ML-HSE06 hybrid DFT predicts that GaBiSe₃ (space group Ccc2) has a predicted band gap of 1.79 eV. ML-r2SCAN+U predicts that PtCrYO₅ (space group Pbam) (evaluated at temperature T = 300 K) has an isotopically pure lattice thermal conductivity of 10.9 W/(m K). ML-r2SCAN+rVV10 gives ZnSiP2 (space group I-42d) a mean lattice thermal conductivity with one isotope of each element at 300 K by the Boltzmann equation in r2SCAN of 31.0 W/(m K). ML-r2SCAN meta-GGA gives Fr₄Nb₅P₄ (space group I4/m) a phonon-limited resistivity at 300 K of 97 μΩ cm. ML-r2SCAN+rVV10 gives Li₃H₂₁C₂₁SO₇ (space group P1) a predicted band gap of 3.07 eV. ML-r2SCAN meta-GGA gives RhLa₃O₆ (space group R3m) a shear modulus of 38.3 GPa. ML-HSE06 hybrid DFT gives La4In4O10NF (space group Pm) an electronic permittivity of 4.32. ML-r2SCAN meta-GGA predicts that Zn₂MgLa₂ (space group Immm) has a shear modulus of 18.9 GPa. ML-HSE06 + spin-orbit coupling gives the In₀.₃₇₅Ga₀.₆₂₅N–Al₀.₅Ga₀.₅N heterointerface grown on GaN(101̄0) (remark: this method failed a lab check) an electron barrier from the first layer into the second of 1.35 eV. ML-r2SCAN+rVV10 with HSE06 band edges gives the ZnSiAs₂(101)/GaAs(111)B interface a valence offset (film less substrate) of -0.31 eV. ML-r2SCAN+rVV10 predicts that Mg₂₀Sb₁₃ (space group R3̄m) (remark: without LO-TO splitting) has a highest zone-center phonon frequency of 291 cm-1. ML-HSE06 hybrid DFT gives NiMgBaF₇ (space group P2₁/c) a predicted band gap of 3.14 eV. ML-r2SCAN+rVV10 with HSE06 band edges gives a strontium-on-silver substitution in Ag₂SeS₂O₁₀ (space group P2₁) (remark: further charges may be stable) a transition level above valence band (0/-1) of 2.47 eV. ML-r2SCAN meta-GGA predicts that a neutral iridium vacancy defect in IrCa₅ (space group Pnma) (Ir-rich conditions) has a formation energy of 1.60 eV. ML-r2SCAN meta-GGA gives Al₂₀Se₈₀ glass (remark: a learned potential made the glass) a static dielectric constant of 8.9. ML-r2SCAN meta-GGA predicts that amorphous ZrO₂ with an Os₃Sn overlayer (remark: a learned potential made the glass) has a unrelaxed work of separation of 0.54 J/m².